{"formula": "ZrB2 (zirconium boride)", "sg": "P6/mmm, #191", "case": "(10-11) surface plane", "xc": "ML-DFT (r2SCAN)", "E_ads(F) from r2SCAN [eV]": -2.14}
{"formula": "Ti-Rh-Pd compound TiRhPd", "sg": "P4/n, #85", "case": "(001) surface plane", "xc": "an ML model of the study of adsorption in HSE06+D4 (starting from r2SCAN's structures)", "adsorption energy ΔE_S calculated with HSE06+D4 [eV]": -2.31}
{"formula": "Y-Cu-Ga compound Y3Cu2Ga3", "sg": "Cmcm, #63", "case": "(001) surface plane", "xc": "ML-DFT (r2SCAN)", "CO adsorption energy (r2SCAN) [eV]": -2.06}
{"formula": "U2Co6Au5O4 (uranium cobalt gold oxide)", "sg": "P-4m2, #115", "case": "(010) surface plane", "xc": "an ML model of the study of adsorption in HSE06 (starting from r2SCAN's structures)", "HSE06 adsorption energy of O [eV]": 1.21}
{"formula": "Ir-Cu compound IrCu", "sg": "R-3m, #166", "case": "(0001) surface plane", "xc": "ML-RPBE", "RPBE Ead(CO) [eV]": -1.55}
{"formula": "Hf3Ge2P", "sg": "Cmcm", "case": "(102) surface", "xc": "ML-DFT (r2SCAN)", "E_ads(H) from r2SCAN [eV]": -0.53}
{"formula": "V2Ga2Te8IrPt2", "sg": "P3m1", "case": "(0001) surface", "xc": "ML-RPBE", "ΔE_O (RPBE) [eV]": 1.51}
{"formula": "Zr-Nb-W compound ZrNbW14", "sg": "Cmmm, #65", "case": "(061) surface plane", "xc": "ML-DFT (r2SCAN)", "E_ads(H) from r2SCAN [eV]": -0.99}
{"formula": "Eu10Al6MoRu6W", "sg": "Cmcm", "case": "(010) surface", "xc": "ML-RPBE", "ΔE_S (RPBE) [eV]": -2.57}
{"formula": "Zr5Sn3O", "sg": "P63/mcm", "case": "(10-10) surface", "xc": "ML-RPBE", "RPBE Ead(OH) [eV]": -1.74}
{"formula": "Ir5Co", "sg": "Cmmm", "case": "(010) surface", "xc": "an ML model of the study of adsorption in HSE06+D4 (starting from r2SCAN's structures)", "HSE06-D4 adsorption energy of CO [eV]": -2.39}
{"formula": "Zn-Cr-Au compound ZnCr12Au7", "sg": "P-3m1, #164", "case": "(11-20) surface plane", "xc": "an ML model of the study of adsorption in HSE06 (starting from r2SCAN+rVV10's structures)", "HSE06 adsorption energy of H [eV]": -0.69}
{"formula": "Zr-Pa-Ga compound Zr5PaGa3", "sg": "P4/mmm, #123", "case": "(101) surface plane", "xc": "ML-RPBE", "ΔE_H (RPBE) [eV]": -1.00}
{"formula": "Sr3Hf2O7 (strontium hafnium oxide)", "sg": "Ccce, #68", "case": "(010) surface plane", "xc": "an ML model of the study of adsorption in HSE06 (starting from r2SCAN's structures)", "HSE06 adsorption energy of F [eV]": 0.80}
{"formula": "Y-Fe-Sn compound Y4FeSn", "sg": "P-1, #2", "case": "(211) surface plane", "xc": "an ML model of the study of adsorption in HSE06+D4 (starting from r2SCAN's structures)", "adsorption energy ΔE_H calculated with HSE06+D4 [eV]": -1.31}
{"formula": "Ho2W2N3 (holmium tungsten nitride)", "sg": "C2/m, #12", "case": "(31-1) surface plane", "xc": "an ML model of the study of adsorption in HSE06+D4 (starting from r2SCAN's structures)", "adsorption energy ΔE_H calculated with HSE06+D4 [eV]": -1.10}